Estimates, from a fitted model

Columns: ML-estimated elastic constant C11 [GPa]; ML-estimated coefficient of thermal conductivity [W/(m K)]; ML-estimated linear thermal expansion coefficient [10⁻⁶ K⁻¹]; ML-estimated bulk modulus B [GPa]
MnSbIr$_{2}$: 260 26.7 9.0 208
F2: 6.3 2.33 44.1 4.01
intermetallic Zr$_{0.75}$Hf$_{0.25}$ (P6/mmm): 160 19.7 6.3 98
Sr$_{3}$Mn$_{2}$Cu$_{2}$Se$_{2}$O$_{5}$: 150 1.93 13.5 87
potassium calcium trifluoride (KCaF$_{3}$): 110 4.44 21.5 50
Ca5Hg2Cl3F11: 110 1.40 21.1 69
cesium dysprosium cadmium chloride (Cs$_{3}$DyCd$_{3}$Cl$_{12}$): 32 0.480 26.0 18.3
Mg$_{2}$B$_{4}$PSn$_{2}$F$_{21}$: 46 1.27 20.2 21.6